Predictions of a model fitted to DFT for materials that may not exist

ML-r2SCAN+rVV10 run on amorphous Ge55Zn45 oxide (remark: a learned potential made the glass) finished: ΔE_form = -1.69 eV per atom
ML-r2SCAN+rVV10 run on TiO₂-WO₃-SiO₂ glass (molar ratio 43:38:19) (remark: a learned potential made the glass) finished: ΔE_form = -2.74 eV per atom
ML-r2SCAN+rVV10 run on Te₈₂Se₁₃Sb₅ glass (remark: a learned potential made the glass) finished: ΔE_form = 0.10 eV per atom
ML-r2SCAN+rVV10 run on La₂O₃-Y₂O₃-SrO-ZrO₂ glass (molar ratio 23.5:23.5:35.3:17.6) (remark: a learned potential made the glass) finished: ΔE_form = -3.59 eV per atom
ML-r2SCAN+rVV10 run on Se₅₃Sb₂₂As₁₆P₉ glass (remark: a learned potential made the glass) finished: ΔE_form = -0.08 eV per atom
ML-r2SCAN+rVV10 run on Y₀.₇Hf₀.₃O₀.₇₉N₀.₅₇ glass (remark: a learned potential made the glass) finished: ΔE_form = -2.88 eV per atom
ML-r2SCAN+rVV10 run on Ta₂O₅-BaO-Ga₂O₃ glass (molar ratio 65.8:24.6:9.6) (remark: a learned potential made the glass) finished: ΔE_form = -3.02 eV per atom
ML-r2SCAN+rVV10 run on Si₆₉O₃₁ glass (2.651 g/cc) (remark: a learned potential made the glass) finished: ΔE_form = -0.86 eV per atom
ML-r2SCAN+rVV10 run on amorphous Al65B35 oxynitride with 28% N (remark: a learned potential made the glass) finished: ΔE_form = -2.43 eV per atom
ML-r2SCAN+rVV10 run on Ta₂O₅-Bi₂O₃-TiO₂ glass (molar ratio 89.3:4.9:5.8) (remark: a learned potential made the glass) finished: ΔE_form = -2.98 eV per atom
ML-r2SCAN+rVV10 run on ZnO-WO₃-SiO₂-SnO₂ glass (molar ratio 56:29:9:6) (remark: a learned potential made the glass) finished: ΔE_form = -2.02 eV per atom
ML-DFT-r2SCAN run on Ta₅₈Fe₄₂ glass (remark: a learned potential made the glass) finished: ΔE_form = 0.17 eV per atom
ML-r2SCAN+rVV10 run on Ta₂O₅-HfO₂-TiO₂ glass (molar ratio 42.9:50:7.1) (remark: a learned potential made the glass) finished: ΔE_form = -3.26 eV per atom
ML-r2SCAN+rVV10 run on SnO₂-ZnO-SiO₂-In₂O₃ glass (molar ratio 55.5:26.2:13.6:4.7) (remark: a learned potential made the glass) finished: ΔE_form = -1.88 eV per atom
ML-r2SCAN+rVV10 run on HfO₂-Y₂O₃-Al₂O₃ glass (molar ratio 80.2:16.8:3) (remark: a learned potential made the glass) finished: ΔE_form = -3.76 eV per atom
ML-DFT-r2SCAN run on B₄₁Fe₃₇Hf₂₂ glass (remark: a learned potential made the glass) finished: ΔE_form = -0.21 eV per atom